Neural-network predictions (not calculations)

* ZrO2 covered by CoRh: ML-r2SCAN meta-GGA (remark: a learned potential made the glass) unrelaxed work of separation 1.84 J/m²
* ZrO2 covered by Ca3Ti: ML-r2SCAN meta-GGA (remark: a learned potential made the glass) unrelaxed work of separation 3.68 J/m²
* Mo3Al on amorphous HfSiO4 with 4.5 O/nm² between them: ML-r2SCAN meta-GGA (remark: a learned potential made the glass) unrelaxed work of separation 1.65 J/m²
* Al2O3 covered by largely disordered WZr, interfacial oxygen 7 nm⁻²: ML-r2SCAN meta-GGA (remark: a learned potential made the glass) unrelaxed work of separation 2.68 J/m²
* crystalline Hf3WN4 on amorphous Al2O3 with 7 O/nm² between them: ML-r2SCAN meta-GGA (remark: a learned potential made the glass) unrelaxed work of separation 4.44 J/m²
* Ru3Mg on amorphous Al2O3: ML-r2SCAN meta-GGA (remark: a learned potential made the glass) unrelaxed work of separation 2.00 J/m²
* HfO2 covered by Ir3Ta, interfacial oxygen 7 nm⁻²: ML-r2SCAN meta-GGA (remark: a learned potential made the glass) unrelaxed work of separation 3.17 J/m²
* Al2O3 covered by Sr3Sb: ML-r2SCAN meta-GGA (remark: a learned potential made the glass) unrelaxed work of separation 2.39 J/m²
* Al2O3 covered by crystalline TaInC2, interfacial oxygen 2 nm⁻²: ML-r2SCAN meta-GGA (remark: a learned potential made the glass) unrelaxed work of separation 2.23 J/m²
* HfO2 covered by AgIr: ML-r2SCAN meta-GGA (remark: a learned potential made the glass) unrelaxed work of separation 0.73 J/m²
* SiO2 covered by CuTa: ML-r2SCAN meta-GGA (remark: a learned potential made the glass) unrelaxed work of separation 0.91 J/m²
* Al2O3 covered by crystalline HfW: ML-r2SCAN meta-GGA (remark: a learned potential made the glass) unrelaxed work of separation 3.88 J/m²
* SiO2 covered by Pd3Zr: ML-r2SCAN meta-GGA (remark: a learned potential made the glass) unrelaxed work of separation 0.74 J/m²
* largely disordered CrZr on amorphous HfSiO4 with 7 O/nm² between them: ML-r2SCAN meta-GGA (remark: a learned potential made the glass) unrelaxed work of separation 2.22 J/m²
* HfSiO4 covered by Ta: ML-r2SCAN meta-GGA (remark: a learned potential made the glass) unrelaxed work of separation 2.49 J/m²
* Y3Ni on amorphous Al2O3: ML-r2SCAN meta-GGA (remark: a learned potential made the glass) unrelaxed work of separation 3.77 J/m²
* Al2O3 covered by Ru3Zr, interfacial oxygen 4.5 nm⁻²: ML-r2SCAN meta-GGA (remark: a learned potential made the glass) unrelaxed work of separation 2.85 J/m²
* HfSiO4 covered by CoPd: ML-r2SCAN meta-GGA (remark: a learned potential made the glass) unrelaxed work of separation 0.77 J/m²
* ZrO2 covered by crystalline HfWN2, interfacial oxygen 2 nm⁻²: ML-r2SCAN meta-GGA (remark: a learned potential made the glass) unrelaxed work of separation 4.52 J/m²
* SiO2 covered by crystalline CuNi: ML-r2SCAN meta-GGA (remark: a learned potential made the glass) unrelaxed work of separation 0.48 J/m²
* HfO2 covered by Tc3Pt: ML-r2SCAN meta-GGA (remark: a learned potential made the glass) unrelaxed work of separation 2.38 J/m²
* crystalline Ta3HfN4 on amorphous HfO2: ML-r2SCAN meta-GGA (remark: a learned potential made the glass) unrelaxed work of separation 1.23 J/m²
* HfSiO4 covered by Cd3Si: ML-r2SCAN meta-GGA (remark: a learned potential made the glass) unrelaxed work of separation 0.49 J/m²
* HfO2 covered by crystalline Nb3PtC4: ML-r2SCAN meta-GGA (remark: a learned potential made the glass) unrelaxed work of separation 1.52 J/m²